Properties predicted by machine learning for materials that may not exist

LaCl2Br(010) in Cmc21, No. 36
functional: ML-r²SCAN+rVV10
VBM depth below vacuum: 7.74 eV